Crystal; Space group; Theory; Shear modulus G [GPa]
CuRu₄Ge₂; P4₂/mnm; ML-r²SCAN; 79